Properties predicted by machine learning for materials that may not exist:

We ran ML-r2SCAN+rVV10 on the (112) facet of orthorhombic AsInO₄ (space group #63) and found that its VBM depth below vacuum is 8.01 eV.

We ran ML-r2SCAN meta-GGA on the (110) surface of Ca2La2O5 (space group Cmce) and found that its VBM depth below vacuum is 4.55 eV.

When the (101̄4) facet of rhombohedral ordered Ba₀.₅Sr₀.₅SeO₄ (space group #148) is calculated with ML-DFT (PBEsol), the VBM depth below vacuum is 7.40 eV.

We ran ML-r2SCAN meta-GGA on the (201) facet of monoclinic BLiO₃Rb₂ (space group #5) and found that its VBM depth below vacuum is 2.97 eV.

When the (01-12) surface of NdThSe2CoO3 (space group R32) is calculated with ML-r2SCAN meta-GGA (remark: 4f levels left out), the VBM depth below vacuum is 4.84 eV.

When the (112̄0) facet of rhombohedral FeO₃Sb (space group #148) is calculated with ML-r2SCAN meta-GGA, the VBM depth below vacuum is 5.66 eV.

When the (101) surface of SrCdF4 (space group I41/a) is calculated with ML-r2SCAN meta-GGA, the VBM depth below vacuum is 7.80 eV.

When the (001) facet of orthorhombic B₄Mg₂O₁₈Si₅ (space group #66) is calculated with ML-r2SCAN meta-GGA, the VBM depth below vacuum is 7.21 eV.

We ran ML-r2SCAN meta-GGA on the (112̄0) facet of hexagonal B₃LiNO₄Rb (space group #173) and found that its VBM depth below vacuum is 4.96 eV.

We ran ML-r2SCAN meta-GGA on the (010) facet of orthorhombic O₄SnTi (space group #65) and found that its VBM depth below vacuum is 7.52 eV.

We ran ML-r2SCAN meta-GGA on the (001) facet of monoclinic CdF₃H₂NZn (space group #4) and found that its VBM depth below vacuum is 6.51 eV.

We ran ML-r2SCAN meta-GGA on the (100) facet of cubic Na₃NbO₄ (space group #217) and found that its VBM depth below vacuum is 5.30 eV.

When the (010) facet of monoclinic Cl₆O₂PSb (space group #14) is calculated with ML-r2SCAN meta-GGA, the VBM depth below vacuum is 8.08 eV.

We ran ML-r2SCAN+rVV10 on the (010) surface of CuP4H2O4·2H2O (space group Cc) and found that its VBM depth below vacuum is 6.29 eV.

When the (100) facet of monoclinic Hf₃Na₂O₈ (space group #11) is calculated with ML-r2SCAN meta-GGA, the VBM depth below vacuum is 4.60 eV.

When the (011̄2) facet of rhombohedral Ba₃S₆ScY (space group #167) is calculated with ML-r2SCAN meta-GGA, the VBM depth below vacuum is 3.97 eV.